# ML estimates for known or invented materials (not first-principles results)

| crystal | symmetry | functional | result |
|---|---|---|---|
| RbP$_{4}$N$_{7}$ | C2 | ML-r²SCAN | electron polaron binding 171 meV |
| YSc$_{2}$PtAu$_{2}$Al$_{3}$ | Amm2 | ML-r²SCAN | width of hyperbolic range 0.000 eV |